Output of a DFT surrogate for possibly hypothetical materials (not first-principles results).

Calculations on orthorhombic Ac₂₈YSc₃O₄₈ [I2₁2₁2₁] with ML-r2SCAN and HSE06 yield a size of hydrostatic d of 0.00 pC/N.
Calculations on tetragonal K₅La₄Si₄O₁₆F [I-4] with ML-DFT-r2SCAN yield a size of hydrostatic d of 0.02 pC/N.
With ML-r2SCAN+rVV10 and r2SCAN, we obtain for triclinic C₅H₈KNO₄ [P1] a size of hydrostatic d of 4.03 pC/N.
Calculations on tetragonal LiGaSiSe₄ [I-4] with ML-DFT-r2SCAN yield a size of hydrostatic d of 0.08 pC/N.
With ML-DFT-r2SCAN, we obtain for tetragonal Zn₅O₄S [I-4] a size of hydrostatic d of 0.05 pC/N.
With ML-r2SCAN+rVV10 and r2SCAN, we obtain for tetragonal ordered AlGaZn₀.₅Cd₀.₅Se₄ [P-4m2] a size of hydrostatic d of 0.00 pC/N.
Calculations on trigonal BiAlSeO₆ [P312] with ML-DFT-r2SCAN yield a size of hydrostatic d of 0.00 pC/N.
With ML-r2SCAN+rVV10 and r2SCAN, we obtain for tetragonal InGaTeS₂ [I4₁md] a size of hydrostatic d of 1.81 pC/N.
Calculations on hexagonal Na₆HgS₄ [P6₃mc] with ML-DFT-r2SCAN yield a size of hydrostatic d of 3.87 pC/N.
With ML-DFT-r2SCAN, we obtain for hexagonal potassium nonahydridorhenate [P-62m] a size of hydrostatic d of 0.00 pC/N.
Calculations on cubic NbAuSn [F-43m] with ML-DFT-r2SCAN yield a size of hydrostatic d of 0.00 pC/N.
Calculations on monoclinic ordered BeSiAs₁.₅Sb₀.₅ [C2] with ML-DFT-r2SCAN yield a size of hydrostatic d of 0.28 pC/N.
With ML-r2SCAN+rVV10 and r2SCAN, we obtain for tetragonal Rb₂MgSnTe₄ [I-42m] a size of hydrostatic d of 0.10 pC/N.
With ML-r2SCAN and HSE06, we obtain for orthorhombic La₃Y₅O₁₂ [I2₁2₁2₁] a size of hydrostatic d of 0.09 pC/N.
With ML-r2SCAN+U and HSE06, we obtain for tetragonal Mn₂TeO₄ [P4₃22] a size of hydrostatic d of 0.06 pC/N.
With ML-r2SCAN+U and HSE06, we obtain for trigonal AlSiBO₅ [P3₁] a size of hydrostatic d of 0.25 pC/N.